monoclinic ZnCu12Ni3Au2 (P21/c, no. 14) by ML-r²SCAN → estimated band-gap energy (incl. SOC) 0.00 eV
triclinic Ac7AlZn4P8O4 (P-1, no. 2) by ML-HSE06 → estimated band-gap energy (incl. SOC) 1.09 eV